Estimated by a model fitted to DFT

1. Pnma HfSi(210) on F-43m ZnS(110): ML-estimated r2SCAN+rVV10 (remark: this method failed a lab check: work of separation) W_sep 0.99 J m-2
2. film of MgSiAs₂(110) [I4̄2d] on MgGeAs₂(110) [I4̄2d]: ML-estimated r2SCAN+rVV10 W_sep 1.51 J m-2
3. film of VP(101̄0) [P6₃/mmc] on SnSe(010) [Cmcm]: ML-estimated r2SCAN+rVV10 (remark: this method failed a lab check: work of separation) W_sep 0.51 J m-2
4. film of CuAl(001) [C2/m] on TiAl(001) [P4/mmm]: ML-estimated r2SCAN+rVV10 W_sep 4.65 J m-2
5. Pm-3m ScRh3(111) on P6/mmm LaZn5(0001): ML-estimated r2SCAN+rVV10 W_sep 3.68 J m-2
6. film of BaZnO₂(101̄0) [P3₁21] on Ca₃SiO(110) [Pnma]: ML-estimated r2SCAN+rVV10 W_sep 1.56 J m-2
7. film of Mo₃Si(100) [Pm3̄n] on TiC(100) [Fm3̄m]: ML-estimated r2SCAN+rVV10 W_sep 2.78 J m-2
8. F-43m NiMnSb(110) on P6222 NbSi2(10-10): ML-estimated r2SCAN+rVV10 W_sep 2.54 J m-2
9. film of ZnF₂(100) [P4₂/mnm] on RuGa₂(111) [Fddd]: ML-estimated r2SCAN+rVV10 W_sep 0.71 J m-2
10. film of B₆P(101̄1) [R3̄m] on GeO₂(100) [P4₂/mnm]: ML-estimated r2SCAN+rVV10 W_sep 2.95 J m-2
11. Fm-3m Ni(111) on R-3m Ti8C5(01-12): ML-estimated r2SCAN+rVV10 W_sep 3.87 J m-2
12. film of Ge₂Sb₂Te₅(0001) [P3̄m1] on GaSe(0001) [P6₃/mmc]: ML-estimated r2SCAN+rVV10 W_sep 0.21 J m-2
13. film of PdHg(101) [P4/mmm] on In₂Ge₂O₇(111) [C2/m]: ML-estimated r2SCAN+rVV10 (remark: this method failed a lab check: work of separation) W_sep 0.98 J m-2
14. film of PaIr₃(100) [Pm3̄m] on CuInO₂(011̄2) [R3̄m]: ML-estimated r2SCAN+rVV10 (remark: this method failed a lab check: work of separation) W_sep 2.32 J m-2
15. Rh(001)/Bi₂O₃(010) (bismite type) interface: ML-estimated r2SCAN+rVV10 (remark: this method failed a lab check: a work of adhesion's change between two substrates) W_sep 1.24 J m-2
16. film of Y₂Ti₂O₇(110) [Fd3̄m] on LaOF(100) [P4/nmm]: ML-estimated r2SCAN+rVV10 W_sep 1.12 J m-2